Estimated by a model fitted to DFT

When Cmmm Nb5B6(010) on I4/mcm Fe2B(001) is calculated with ML-r2SCAN+rVV10, the work of separation is 4.58 J/m^2. We ran ML-r2SCAN+rVV10 on I41/amd TaBO4(110) grown on Cmcm InVO4(001) and found that its work of separation is 2.21 J/m^2. When Im-3m W(100) on Fm-3m NaCl(100) is calculated with ML-r2SCAN+rVV10 (remark: this method failed a lab check: work of separation), the work of separation is 0.47 J/m^2. When P41212 TeO2(100) grown on Pnma BaCl2(001) is calculated with ML-r2SCAN+rVV10, the work of separation is 0.74 J/m^2. When I41/amd CaCrO4(101) grown on R-3m CuGaO2(01-12) is calculated with ML-r2SCAN+rVV10, the work of separation is 0.89 J/m^2. When R-3m RbTbS2(10-14) grown on Pnma LaScO3(111) is calculated with ML-r2SCAN+rVV10, the work of separation is 1.13 J/m^2. We ran ML-r2SCAN+rVV10 on P-6m2 NbN(10-12) grown on P63/mmc BN(0001) (remark: this method failed a lab check: work of separation) and found that its work of separation is 0.87 J/m^2. When R-3m RbLaO2(10-14) on Pnma Sb2Se3(100) is calculated with ML-r2SCAN+rVV10, the work of separation is 0.36 J/m^2. We ran ML-r2SCAN+rVV10 on CoAl(110) on O-ended PdCoO2(0001) (delafossite structure) (remark: this method has passed no lab check, and failed one on pairs that react) and found that its work of separation is 3.84 J/m^2. We ran ML-r2SCAN+rVV10 on P-3m1 Ni2In3(10-10) grown on Pmmn Ag3Sn(100) and found that its work of separation is 2 J/m^2. We ran ML-r2SCAN+rVV10 on Fm-3m Pb(100) grown on P4/mbm Nb3Si2(111) and found that its work of separation is 2.19 J/m^2. We ran ML-r2SCAN+rVV10 on P63/mcm Zr5Al3C(0001) grown on Pm-3m TmAu(111) and found that its work of separation is 3.14 J/m^2. When R-3m BaGeF6(11-20) grown on P-3m1 MgI2(0001) is calculated with ML-r2SCAN+rVV10, the work of separation is 0.18 J/m^2. When Im-3m Na(110) on Fm-3m Mg2Sn(111) is calculated with ML-r2SCAN+rVV10 (remark: this method failed a lab check: work of separation), the work of separation is 0.62 J/m^2. We ran ML-r2SCAN+rVV10 on Fm-3m PtIn2(110) on Pnma NiGe(001) and found that its work of separation is 1.89 J/m^2. We ran ML-r2SCAN+rVV10 on P21/m ZrTe3(10-1) grown on Pm-3m PrHg(110) and found that its work of separation is 1.71 J/m^2. When Pnma PdGe(011) grown on Pnma YCrO3(001) is calculated with ML-r2SCAN+rVV10 (remark: this method failed a lab check: work of separation), the work of separation is 1.28 J/m^2. When Pm-3m CuAu3(100) grown on I4/mmm Pt2Si(101) is calculated with ML-r2SCAN+rVV10, the work of separation is 2.72 J/m^2. We ran ML-r2SCAN+rVV10 on Pmn21 Cu2MgSiSe4(010) grown on Fm-3m CdF2(111) and found that its work of separation is 0.5 J/m^2. When Fm-3m NaBr(100) grown on F-43m CdSe(100) is calculated with ML-r2SCAN+rVV10, the work of separation is 0.45 J/m^2. When P-3m1 MgBe2N2(10-11) grown on Immm K2PtS2(011) is calculated with ML-r2SCAN+rVV10, the work of separation is 0.49 J/m^2. When Pm-3m NbRh3(110) grown on C2/m Ni3Sn4(001) is calculated with ML-r2SCAN+rVV10, the work of separation is 3.5 J/m^2. When P4/mbm Hf3Si2(111) on Cmcm SrSn(001) is calculated with ML-r2SCAN+rVV10, the work of separation is 1.73 J/m^2. When P4/mmm TiAl(101) on I41/amd ThSiO4(100) is calculated with ML-r2SCAN+rVV10 (remark: this method failed a lab check: work of separation), the work of separation is 1.28 J/m^2.